Learned estimates of DFT results (not calculations):

We ran ML-DFT (r2SCAN) on amorphous Zr65Ta19Si10Ni6 (remark: a learned potential made the glass) and found that its formation energy is -0.10 eV/atom.

We ran ML-r2SCAN+rVV10 on hexagonal La10Si8O3(10-10) on a hexagonal ZnO(10-10) substrate (remark: this method failed a lab check) and found that its work of separation is 1.94 J/m².

We ran ML-DFT (r2SCAN) on Zr3NiIr4 (space group Pmmm) and found that its plasma frequency is 3.81 eV.

We ran ML-DFT (r2SCAN) on amorphous Ta56Bi26Al18 oxide (remark: a learned potential made the glass) and found that its static dielectric constant is 18.8.